ML estimates (not first-principles results):

Q: What does ML-r2SCAN meta-GGA give for an isolated Ag impurity in tetragonal Pb in I41/amd, no. 141?
A: The solution enthalpy referenced to the pure solute element is 0.5 eV.

Task: estimate the ML-HSE06 hybrid DFT result for the H interstitial (H_i) in orthorhombic Sn7Ti3O20 in Cmmm, no. 65 (remark: further charges may be stable).
Answer: (0/1+) thermodynamic transition level above the valence band edge 3.1 eV